- InTe (C2/m), interstitial Cu: an ML model of the study of a defect (r²SCAN+rVV10, against HSE06's band edges) (remark: further charges may be stable) defect formation energy (DFE) with E_F at the center of the band gap, under defect-favoring growth conditions 0.91 eV
- zinc gallate (ZnGa2O4) (Imma), N incorporated on the O sublattice (N_O), in the growth that favours it most: ML-r²SCAN with HSE06 band edges (remark: further charges may be stable) formation energy with the Fermi level at midgap 2.45 eV